Machine-learning estimates for possibly hypothetical materials (not calculations).

We ran ML-r2SCAN on NaYMgMoO6 in P21 and found that its high-frequency relative permittivity is 4.29.
We ran ML-r2SCAN on the monoclinic Ta-V-Ru compound TaV$_3$Ru$_6$ (11-1) surface in No. 11 and found that its surface formation energy is 2.83 J m-2.
When rhombohedral beryllium vanadium oxide (Be$_2$V$_2$O$_7$) in No. 166 is calculated with ML-r2SCAN, the effective mass of holes is 2.31 mₑ.
We ran ML-r2SCAN on monoclinic Ca-Pr-Zn-In compound Ca$_{16}$Pr$_8$ZnIn$_2$ in No. 3 and found that its modulus of rigidity (G) is 13.9 GPa.
When tetragonal Sr$_3$Si$_8$Ir$_{11}$ in No. 113 is calculated with ML-r2SCAN, the formation energy per atom is -0.86 eV atom⁻¹.
We ran ML-r2SCAN on orthorhombic Sc-Pt compound Sc$_2$Pt in No. 62 and found that its predicted electronic band gap is 0.00 eV.
When the (100) face of cubic cadmium beryllium sulfide (Cd$_3$BeS$_4$) in No. 215 (from the bulk band edges) is calculated with ML-r²SCAN+rVV10, the ionization potential (IP) is 5.78 eV.
We ran ML-HSE06 on trigonal Ca-Mg-Ga-Sn compound CaMgGa$_2$Sn$_2$ in No. 164 and found that its predicted electronic band gap is 0.00 eV.